Surrogate-model predictions

We ran ML-r2SCAN on the 0 state of vacancy-mediated Fe_Zr (V_Zr partner) in ZrO2 (tetragonal) and found that its long-range migration barrier is 3.1 eV.